Surrogate-model predictions

| Formula | System | Theory | Result |
|---|---|---|---|
| hexagonal GaN | Li–Y complex (LiGa–YGa) | surrogate HSE06 | E_bind for neutral pair from neutral constituents (energy released on pairing) 0.35 eV |
| baddeleyite-type HfO2 | Si–Si complex (SiHf–SiO) | surrogate HSE06 | E_bind for Si_{Hf}^{×} + Si_{O}^{••••••} -> (Si_{Hf}-Si_{O})^{••••••} (energy released on pairing) 2.62 eV |